Estimates, from a fitted model

RT ML-estimated formation enthalpy of Tb3Ge2ClO8 (No. 15): -3.00 eV/atom

RT ML-estimated formation enthalpy of In2Ru2O7: -1.43 eV/atom

RT ML-estimated formation enthalpy of Na6O5Zr: -2.17 eV/atom

RT ML-estimated formation enthalpy of SiAu5: -0.03 eV/atom

RT ML-estimated formation enthalpy of SeI4: 0.14 eV/atom